Crystal & Symmetry & System & Method & Work function φ [eV] \\
\hline
Y$_2$In$_3$Sn$_3$ & Pmmm & (101) facet & ML-DFT-r2SCAN & 3.90 \\
AlRuO$_4$ & Cmmm & (110) facet & ML-DFT-r2SCAN & 6.86 \\